Values estimated by a neural network for materials that may not exist (not simulated directly).

With ML-r²SCAN+rVV10 with HSE06 band edges, we obtain for Pnma YScO3(001) on I-42d CuInS2(110) a valence band discontinuity ΔE_v (positive if higher in the film) of -1.7 eV. With ML-r²SCAN+rVV10 with HSE06 band edges, we obtain for a film of Pr₂O₃(0001) (P-3m1) on HfZrO₄(101) (P-1) [baddeleyite (-101)] (remark: 4f levels left out) a valence band discontinuity ΔE_v (positive if higher in the film) of 0.2 eV.